Estimates, from a fitted model

# ML-estimated Debye characteristic temperature [K]; ML-estimated bulk modulus [GPa]
K₀.₇Rb₀.₃Br 156 14.7
Ag₃Os₂Pd 278 181
ScPdFe 306 128
Nb0.9V0.1ReSi 354 254
PrSn₂Ru 236 93
TmCuZn₄ 323 91
LaIr₂As₂ 264 151
CeIn 179 52